A fitted model's guesses for materials that may not exist (not first-principles results).

| formula | symmetry | theory | heat of formation [eV per atom] |
|---|---|---|---|
| AuRh₈Ga₁₂MgSr₃ | P-62m | ML-r²SCAN | -0.64 |